Output of a DFT surrogate for real and hypothetical materials (not first-principles results)

Within ML-r2SCAN, Lu₅Si₃ in contact with BP (001) is found to have an interface energy E_int of 0.70 J/m^2.
PdTe₂ in contact with Ge (110) was studied in ML-r2SCAN, where its interface energy E_int equals 0.56 J/m^2.
Au₃Cu in contact with SiGe (110) was studied in ML-r2SCAN, where its interface energy E_int equals 0.56 J/m^2.
Within ML-r2SCAN, WSi₂ in contact with BP (110) is found to have an interface energy E_int of 2.38 J/m^2.
LaGe in contact with ZnTe (001) was studied in ML-r2SCAN, where its interface energy E_int equals -0.70 J/m^2.
Mg2Y on InP(001) was studied in ML-r2SCAN, where its interface energy E_int equals -1.32 J/m^2.
ZrW₂ in contact with 6H-SiC (000-1) was studied in ML-r2SCAN, where its interface energy E_int equals 0.59 J/m^2.
Sc₃CoC₄ in contact with Cd₂SeTe (110) was studied in ML-r2SCAN, where its interface energy E_int equals -0.38 J/m^2.
AuIn₂ in contact with GaN (0001) was studied in ML-r2SCAN, where its interface energy E_int equals 1.56 J/m^2.
Within ML-r2SCAN, CoAl in contact with GaP (110) is found to have an interface energy E_int of 1.35 J/m^2.
Within ML-r2SCAN, YAu in contact with SiGe (001) is found to have an interface energy E_int of 0.03 J/m^2.
Within ML-r2SCAN, ScRe₂ in contact with β-Ga₂O₃ (-201) is found to have an interface energy E_int of -2.92 J/m^2.
Within ML-r2SCAN, Pb in contact with ZnS (110) is found to have an interface energy E_int of 0.45 J/m^2.
Within ML-r2SCAN, YGa in contact with ZnO (10-10) is found to have an interface energy E_int of -3.06 J/m^2.
Within ML-r2SCAN, PtZn in contact with ZnS (001) is found to have an interface energy E_int of 1.20 J/m^2.
Ti₃Ir in contact with InGaAs₂ (001) was studied in ML-r2SCAN, where its interface energy E_int equals -0.04 J/m^2.